Estimated by a model fitted to DFT

Q: What does surrogate r²SCAN+rVV10 give for hexagonal TaSi₂(101̄0)/cubic BeS(110) (remark: this method failed a lab check: work of separation)?
A: The work of separation is 1.28 J/m².

Task: estimate the surrogate r²SCAN+rVV10 result for hexagonal Dy(0001)/orthorhombic PtGe₂(101).
Answer: work of separation 3.22 J/m²

Task: estimate the surrogate r²SCAN+rVV10 result for Pbcn Rh2S3(100) on Cmcm BaZnOS(001).
Answer: work of separation 0.58 J/m²

Q: What does surrogate r²SCAN+rVV10 give for P-3m1 SnS2(0001) on Pmn21 Cu2ZnSiS4(010)?
A: The work of separation is 0.36 J/m².

Task: estimate the surrogate r²SCAN+rVV10 result for cubic ZnSe(110)/hexagonal perovskite Ba₅Ta₄O₁₅(0001).
Answer: work of separation 0.34 J/m²

Task: estimate the surrogate r²SCAN+rVV10 result for rhombohedral AlF₃(101̄4)/sulvanite-type Cu₃TaTe₄(110).
Answer: work of separation 0.62 J/m²

Task: estimate the surrogate r²SCAN+rVV10 result for rutile IrO₂(110)/chalcopyrite CuInTe₂(001) (remark: this method failed a lab check: work of separation).
Answer: work of separation 1.72 J/m²

Q: What does surrogate r²SCAN+rVV10 give for P6/mmm NbAu2(10-10) on Pnma TiSi(001)?
A: The work of separation is 3.68 J/m².

Task: estimate the surrogate r²SCAN+rVV10 result for orthorhombic BaBr₂(001)/TiSi2-type RuAl₂(001).
Answer: work of separation 0.62 J/m²

Task: estimate the surrogate r²SCAN+rVV10 result for P-421c Pd4Se(110) on Fm-3m KF(100) (remark: this method failed a lab check: work of separation).
Answer: work of separation 0.53 J/m²

Q: What does surrogate r²SCAN+rVV10 give for orthorhombic Cu₂SnTe₃(121)/hexagonal Ti(0001)?
A: The work of separation is 2.59 J/m².

Q: What does surrogate r²SCAN+rVV10 give for monoclinic NbTe₂(101̄)/cubic ZnS(100) (remark: this method failed a lab check: work of separation)?
A: The work of separation is 0.35 J/m².